- P4/mbm V3B2(100) on I4/mcm Mo5Si3(100): ML-r2SCAN+rVV10 (remark: this method failed a lab check) work of separation (WoS) 5.25 J/m2
- Pm-3m YAg(110) on F-43m SiC(110): ML-r2SCAN+rVV10 (remark: this method failed a lab check) work of separation (WoS) 2.95 J/m2
- trigonal Te(10-10) covered by Cu3Au-type HfIr₃(111): ML-r2SCAN+rVV10 (remark: this method failed a lab check) work of separation (WoS) 2.53 J/m2
- cubic Cu₃TaS₄(110) covered by fcc Cu(111): ML-r2SCAN+rVV10 (remark: this method failed a lab check) work of separation (WoS) 1.25 J/m2
- rhombohedral LaCuO₂(01-12) covered by cubic Yb(110): ML-r2SCAN+rVV10 (remark: this method failed a lab check) work of separation (WoS) 1.53 J/m2
- B1 NaI(110) covered by cubic KCl(100), coincidence cell 2: ML-r2SCAN+rVV10 (remark: this method failed a lab check) work of separation (WoS) 0.22 J/m2
- P-3m1 HfSe2(0001) on P4/mmm FePt(101): ML-r2SCAN+rVV10 (remark: this method failed a lab check) work of separation (WoS) 0.98 J/m2
- cubic TiN(100) covered by full-Heusler Co₂FeAl(100): ML-r2SCAN+rVV10 (remark: this method failed a lab check) work of separation (WoS) 4.20 J/m2
- tetragonal BaTiO₃(110) covered by cubic ScNiSb(110): ML-r2SCAN+rVV10 (remark: this method failed a lab check) work of separation (WoS) 1.76 J/m2
- orthorhombic CdP₂(100) covered by tetragonal AlInAs₂(100) [zincblende (110)], coincidence cell 2: ML-r2SCAN+rVV10 (remark: this method failed a lab check) work of separation (WoS) 0.77 J/m2
- P63/mmc Mg(0001) on P63/mmc Mg(10-11), fit 3: ML-r2SCAN+rVV10 (remark: this method failed a lab check) work of separation (WoS) 1.28 J/m2
- rhombohedral Bi₂Se₃(0001) covered by FeB-type ZrGe(001): ML-r2SCAN+rVV10 (remark: this method failed a lab check) work of separation (WoS) 0.90 J/m2
- cubic La₂O₃(110) covered by rhombohedral ZnSnF₆(01-12): ML-r2SCAN+rVV10 (remark: this method failed a lab check) work of separation (WoS) 0.71 J/m2
- Fd-3m Ge(110) on F-43m ScZnSb(110): ML-r2SCAN+rVV10 (remark: this method failed a lab check) work of separation (WoS) 1.76 J/m2
- anosovite-type Ta₃N₅(110) covered by cubic YP(100): ML-r2SCAN+rVV10 (remark: this method failed a lab check) work of separation (WoS) 1.06 J/m2
- Fd-3m La2Sn2O7(100) on P63mc AlN(10-10): ML-r2SCAN+rVV10 (remark: this method failed a lab check) work of separation (WoS) 2.44 J/m2